At the ML-hybrid DFT (HSE06) level, YS2 (Pnma) shows a predicted bandgap of 1.17 eV.
According to ML-DFT (r2SCAN), Zn8In3Pd9 (R3m) has a bare plasma frequency ωpl of 5.91 eV.
According to ML-DFT (r2SCAN), chlorapatite (Ca5(PO4)3Cl) (P63/m) has a modulus of rigidity of 43.8 GPa.
According to ML-DFT (r2SCAN), Th2YAl4Ge2 (I4/mmm) has a predicted bandgap of 0.00 eV.
At the ML-r²SCAN+rVV10 with HSE06 band edges level, 1L-MoSi2N4 supported on PdBi2 (remark: this method failed a lab check) shows a Schottky barrier height for electrons of 0.16 eV.
According to ML-r²SCAN+rVV10, the (110) surface of Rb4Au3Br (Im-3m) has a VBM depth below vacuum of 3.71 eV.
At the ML-DFT (r2SCAN) level, a dilute Al dopant in ω-Ti shows a solution energy E_sol (elemental solute reference) of -0.91 eV.
According to ML-hybrid DFT (HSE06), Al on Ge's site in Ge2ON2 (Cmc21) (remark: further charges may be stable) has an E(0/-) - E_VBM of 0.99 eV.
At the ML-DFT (r2SCAN) level, MgAl10O16 (R3m) shows a total (electronic + ionic) dielectric constant of 8.3.
According to ML-r²SCAN+U, Fe7Sc(VO4)8 (P1) has a predicted bandgap of 2.36 eV.
At the ML-DFT (r2SCAN) level, LiBa3YMg3S8 (R-3m) shows a r2SCAN high-frequency relative permittivity of 4.79.
At the ML-r²SCAN+rVV10 level, Sc4Sn3O12 (P-1) shows an average electron effective mass of 0.54 m_e.